Estimated by a model fitted to DFT

Fm-3m RbCl(100) on P63/mmc BaAgP(10-10); ML-estimated r2SCAN+rVV10; ideal work of separation (W_sep) 0.53 J/m^2
Pm-3m TmAu(100) on Pm-3n Nb3Au(110); ML-estimated r2SCAN+rVV10; ideal work of separation (W_sep) 3.7 J/m^2